Rough figures, taken from calculations and perturbed at random

{"formula": "zinc-blende ZnS", "sg": "F-43m", "case": "Cl on S's site next to a vacancy of Zn", "xc": "approximate hybrid DFT (HSE06)", "remark": "the host may rearrange around Cl_S–v_Zn(+1)", "charge-state transition level (1+/1-) referenced to the VBM [eV]": 0.47}
{"formula": "α-Al₂O₃", "sg": "R3̄c", "case": "Ge-on-Al substitution paired with a Zn-on-Al substitution", "xc": "approximate hybrid DFT (HSE06)", "charge-state transition level (0/2-) referenced to the VBM [eV]": 5.79}
{"formula": "hexagonal BN", "case": "C-on-B substitution paired with an O-on-N substitution", "xc": "approximate hybrid DFT (HSE06)", "charge-state transition level (1-/2-) referenced to the VBM [eV]": 4.85}
{"formula": "α-quartz GeO2", "sg": "P3121", "case": "N on O's site next to Y on Ge's site", "xc": "approximate hybrid DFT (HSE06)", "remark": "N_O–Y_Ge can rearrange into a lower defect; the host may rearrange around N_O–Y_Ge(+1)", "charge-state transition level (1+/0) referenced to the VBM [eV]": 2.85}
{"formula": "wurtzite ZnO", "sg": "P63mc", "case": "Sn on Zn's site", "xc": "approximate hybrid DFT (HSE06)", "charge-state transition level (2+/1+) referenced to the VBM [eV]": 2.25}
{"formula": "monoclinic HfO2", "sg": "P21/c", "case": "Ba on Hf's site next to W on Hf's site", "xc": "approximate hybrid DFT (HSE06)", "charge-state transition level (0/1-) referenced to the VBM [eV]": 3.67}
{"formula": "alpha-quartz SiO₂", "sg": "P3₂21", "case": "Al-on-Si substitution paired with a B-on-Si substitution", "xc": "approximate hybrid DFT (HSE06)", "charge-state transition level (1-/2-) referenced to the VBM [eV]": 3.64}
{"formula": "zinc-blende GaP", "sg": "F-43m", "case": "N on P's site next to a vacancy of P", "xc": "approximate hybrid DFT (HSE06)", "remark": "N_P–v_P can rearrange into a lower defect", "charge-state transition level (1+/1-) referenced to the VBM [eV]": 1.22}
{"formula": "wurtzite GaN", "sg": "P63mc", "case": "In on Ga's site next to Zn on Ga's site", "xc": "approximate hybrid DFT (HSE06)", "charge-state transition level (0/1-) referenced to the VBM [eV]": 0.3}
{"formula": "wurtzite AlN", "sg": "P6₃mc", "case": "Hf-on-Al substitution paired with a Li-on-Al substitution", "xc": "approximate hybrid DFT (HSE06)", "charge-state transition level (1+/0) referenced to the VBM [eV]": 1.1}
{"formula": "HfSiO₄", "sg": "I4₁/amd", "case": "Al-on-Si substitution paired with a B-on-Si substitution", "xc": "approximate hybrid DFT (HSE06)", "remark": "Al_Si–B_Si can rearrange into a lower defect", "charge-state transition level (1-/2-) referenced to the VBM [eV]": 1.78}
{"formula": "HfZrO4", "sg": "Pc", "case": "Ta on Hf's site next to a vacancy of Hf, an ordered alloy", "xc": "approximate hybrid DFT (HSE06)", "remark": "Ta_Hf–v_Hf(-4) may not be converged; Ta_Hf–v_Hf(-5) may not be converged", "charge-state transition level (4-/5-) referenced to the VBM [eV]": 5.29}